According to ML-r²SCAN, Ca10Al4Pb6O (space group Immm) has an estimated band gap of 0.00 eV. According to ML-r²SCAN, Y2ThSc4Al13 (space group Pmm2) has a bulk modulus of 85 GPa. At the ML-r²SCAN level, Ac4Zn3In2Ge3N12 (space group P-42m) shows an estimated band gap of 1.25 eV. According to ML-r2SCAN+rVV10, amorphous Bi70Nb15Zn8Ti7 oxide (remark: a learned potential made the glass) has a Young's modulus of 52.7 GPa. At the ML-r2SCAN with HSE06 band edges level, the Eu/3C-SiC(001) metal-semiconductor junction (remark: this method failed a lab check) shows an electron barrier of 0.48 eV. According to ML-r²SCAN, NiZn/a-HfO2 (remark: a learned potential made the glass; this method failed a lab check) has an effective work function of 3.85 eV. According to ML-r²SCAN, amorphous Si86Y14 oxynitride with 29% N (remark: a learned potential made the glass) has a formation energy of -2.40 eV/atom. According to ML-r2SCAN+rVV10, a-Ag0.03Si0.19Te0.78 (remark: a learned potential made the glass) has a formation energy of 0.07 eV/atom. At the ML-r2SCAN+rVV10 with HSE06 band edges level, a cubic GeTe(110)/RbLaO2(10-14) junction shows a valence offset (film less substrate) of 1.98 eV. According to ML-RPBE, the (010) facet of AgBi3 (space group Imm2) has an adsorption energy of C by RPBE of 4.57 eV. At the ML-r2SCAN+rVV10 with HSE06 band edges level, CoF2(110) contacted by Pt3Si(110) (remark: this method failed a lab check) shows an electron barrier of 2.94 eV. According to ML-r2SCAN+U+rVV10, Cs3NiCl5 (space group P2_1) (evaluated at temperature T = 300 K) has an isotopically pure lattice thermal conductivity of 0.34 W/(m K).